Machine-learning estimates, not calculations

diamond cubic silicon (Fd-3m), Cu(Si)-H(i); surrogate HSE06 (remark: shallow levels aren't counted); (1-/2-) level relative to the valence band maximum 1.08 eV
quartz (silica) (P3_221), F(O)-C(i); ML-HSE06 (remark: shallow levels aren't counted); (1+/0) level relative to the valence band maximum 3.63 eV
HfO2 (Pca21), W on Hf's site next to interstitial vanadium (V, which isn't a vacancy); surrogate HSE06 (remark: shallow levels aren't counted); (3+/2+) level relative to the valence band maximum 2.88 eV
ordered Hf0.5Zr0.5O2 (Pc), Re(Hf)-Ta(Hf), an ordered alloy; surrogate HSE06 (remark: shallow levels aren't counted); (2-/3-) level relative to the valence band maximum 5.17 eV
monoclinic ZrO2 (P21/c), I on O's site next to N on O's site; ML-HSE06 (remark: shallow levels aren't counted); (5+/3+) level relative to the valence band maximum 1.34 eV
alpha-alumina (R-3c), Li(Al)-S(O); surrogate HSE06 (remark: shallow levels aren't counted); (2+/0) level relative to the valence band maximum 2.07 eV